Estimates, from a fitted model

Columns: ML-estimated band gap energy [eV]; ML-estimated volume modulus [GPa]
CuGeHgLiSe4: 1.05 50
CdCs2Ge3Te8: 1.13 15
Eu0.94Pb0.06O: 1.15 110
CsCeCdS0.3Se2.7: 2.35 25
Zr0.981Hf0.019S0.56Se1.44: 1.23 37
Ca6GeS8: 3.11 56
Nd2BaO4: 4.63 100
NiF0.03O0.97: 3.86 190
Yb1.99Tm0.01SO2: 3.90 130
Zn3Dy2P4S16: 2.89 35
CaS0.96Se0.04: 4.43 63
LaSi6N9: 4.50 180
Cs2Cd0.1Hg5.9S7: 1.62 37
Zr0.08Ti0.92O2: 3.19 190
BH3N2: 5.74 17
In1.93Sn0.07O3: 3.61 180
B0.002Ga0.999Se0.999: 2.13 31
Bi2S2O0.92F0.08: 1.01 62
HfNd2Se5: 0.84 74
SrFe4Te5: 0.29 35
Cu0.9Co0.1O: 1.40 130
SbPbI0.1O2Cl0.9: 2.73 47
Mg0.92Pb0.08Se: 3.26 59
Cu2InSbO6: 2.45 140